Machine-learning estimates, not calculations

B4 zinc(II) oxide, N_i-Cr_i complex / surrogate HSE06 hybrid DFT / binding energy (positive if they attract) (Cr_i(+1) + N_i(-1) → Cr_i–N_i(0)): 1.48 eV
rutile titania, Y_Ti-Li_Ti complex / surrogate HSE06 hybrid DFT / binding energy (positive if they attract) (Li_Ti(-1) + Y_Ti(-1) → Li_Ti–Y_Ti(-2)): 0.22 eV
2H-tungsten diselenide (P6_3/mmc), P_Se-Al_W complex / ML-predicted HSE06 hybrid DFT / binding energy (positive if they attract) (between neutral defects): 0.52 eV
wurtzite beryllia, Cu_i migration, 1- charge state / surrogate r2SCAN meta-GGA / migration barrier: 0.72 eV
quartz (silicon dioxide) (P3_221), Y_Si-C_O complex / surrogate HSE06 hybrid DFT (remark: shallow levels aren't counted) / transition level above valence band (-2/-3): 6.15 eV
HZO (Pc), Ca_Hf-C_Zr complex, an ordered alloy / ML-HSE06 hybrid DFT / binding energy (positive if they attract) (Fermi level at the host's own trapped hole's level): 0.88 eV
rutile GeO2 (P42/mnm), vacancy of Ge next to interstitial Cu / surrogate HSE06 hybrid DFT / binding energy (positive if they attract) (between neutral defects): 6.45 eV
zinc-blende SiGe (F-43m), Zn_Ge-Ag_Si complex, an ordered alloy / ML-HSE06 hybrid DFT / binding energy (positive if they attract) (Ag_Si(+1) + Zn_Ge(-2) + h⁺ → Ag_Si–Zn_Ge(0)): 1.29 eV